formula; method; remark; result
Ca0.5Pb0.5HfO3/Y0.5Bi0.5Sc0.75Lu0.25O3 on Ba0.5Ca0.5TiO3(001); an ML model of a dielectric-dependent hybrid + SOC; this method failed a lab check; valence-band offset (Ca0.5Pb0.5HfO3 minus Y0.5Bi0.5Sc0.75Lu0.25O3) 0.02 eV
LaGa0.75Sc0.25O3/K0.5Na0.5TaO3 on LaGaO3(001); an ML model of a dielectric-dependent hybrid + SOC; this method failed a lab check; valence-band offset (LaGa0.75Sc0.25O3 minus K0.5Na0.5TaO3) 0.15 eV
Ba0.5Sr0.5HfO3/K0.5Ag0.5NbO3 on K0.5Na0.5Ta0.5Nb0.5O3(001); an ML model of a dielectric-dependent hybrid + SOC; this method failed a lab check; valence-band offset (Ba0.5Sr0.5HfO3 minus K0.5Ag0.5NbO3) -0.67 eV
interface of La0.5Bi0.5InO3 with Sr0.5Ca0.5Sn0.25Ti0.75O3 on a (001) SrHf0.5Ti0.5O3 substrate; an ML model of a dielectric-dependent hybrid + SOC; this method failed a lab check; valence-band offset (La0.5Bi0.5InO3 minus Sr0.5Ca0.5Sn0.25Ti0.75O3) 0.79 eV
interface of β-(Al0.375Ga0.625)2O3 with β-(Al0.75Ga0.25)2O3 on a (010) β-Al0.25In0.5Ga1.25O3 substrate; an ML model of a dielectric-dependent hybrid + SOC; this method failed a lab check; valence-band offset (β-Al0.75Ga1.25O3 minus β-Al1.5Ga0.5O3) 0.19 eV
β-Al0.75In0.25GaO3/β-Al1.5In0.5O3 on β-Ga2O3(010); an ML model of a dielectric-dependent hybrid + SOC; this method failed a lab check; valence-band offset (β-Al0.75In0.25GaO3 minus β-Al1.5In0.5O3) 0.25 eV
interface of LaSc0.75Lu0.25O3 with Ba0.5Sr0.5HfO3 on a (001) PrScO3 substrate; an ML model of a dielectric-dependent hybrid + SOC; this method failed a lab check; valence-band offset (LaSc0.75Lu0.25O3 minus Ba0.5Sr0.5HfO3) 0.72 eV
interface of Ca0.5Pb0.5HfO3 with Sr0.5Pb0.5Hf0.25Ti0.75O3 on a (001) LaYO3 substrate; an ML model of a dielectric-dependent hybrid + SOC; this method failed a lab check; valence-band offset (Ca0.5Pb0.5HfO3 minus Sr0.5Pb0.5Hf0.25Ti0.75O3) 0.05 eV
interface of β-(Al0.375Ga0.625)2O3 with β-Al1.25In0.25Ga0.5O3 on a (010) β-Al0.25In0.5Ga1.25O3 substrate; an ML model of a dielectric-dependent hybrid + SOC; this method failed a lab check; valence-band offset (β-Al0.75Ga1.25O3 minus β-Al1.25In0.25Ga0.5O3) 0.19 eV
PbTiO3/Ba0.5Pb0.5TiO3 on SrTiO3(001); an ML model of a dielectric-dependent hybrid + SOC; this method failed a lab check; valence-band offset (PbTiO3 minus Ba0.5Pb0.5TiO3) 0.13 eV
SrZr0.25Sn0.75O3/KNbO3 on SrTiO3(001); an ML model of a dielectric-dependent hybrid + SOC; this method failed a lab check; valence-band offset (SrZr0.25Sn0.75O3 minus KNbO3) -0.54 eV
interface of BaTi0.75Ge0.25O3 with K0.5Na0.5NbO3 on a (001) BaSn0.25Ge0.75O3 substrate; an ML model of a dielectric-dependent hybrid + SOC; this method failed a lab check; valence-band offset (BaTi0.75Ge0.25O3 minus K0.5Na0.5NbO3) 0.06 eV
interface of strontium germanate with La0.5Bi0.5Al0.25Sc0.75O3 on a (001) SrTiO3 substrate; an ML model of a dielectric-dependent hybrid + SOC; this method failed a lab check; valence-band offset (SrGeO3 minus La0.5Bi0.5Al0.25Sc0.75O3) -0.88 eV
LaScO3/BaZr0.5Sn0.5O3 on KTaO3(001); an ML model of a dielectric-dependent hybrid + SOC; this method failed a lab check; valence-band offset (LaScO3 minus BaZr0.5Sn0.5O3) 0.56 eV
interface of β-Al0.25In0.5Ga1.25O3 with β-Al1.5In0.25Ga0.25O3 on a (001) β-Al0.5In0.25Ga1.25O3 substrate; an ML model of a dielectric-dependent hybrid + SOC; this method failed a lab check; valence-band offset (β-Al0.25In0.5Ga1.25O3 minus β-Al1.5In0.25Ga0.25O3) 0.47 eV
interface of La0.5Y0.5ScO3 with YGaO3 on a (001) LaAlO3 substrate; an ML model of a dielectric-dependent hybrid + SOC; this method failed a lab check; valence-band offset (La0.5Y0.5ScO3 minus YGaO3) 0.33 eV